Estimates, from a fitted model

# ML-estimated fundamental band gap [electronvolts]
Zn0.18Hg0.82Te 0.14
BaBr0.8I1.2 5.51
K2AgBiI6 1.82
Na2MoS3.95O0.05 2.17
Ag2BaV4O12 1.84
TiB11H15C4Br6 2.52
Be2GePtP4 0.92
Mg0.96Zn0.04O (Fm-3m) 7.45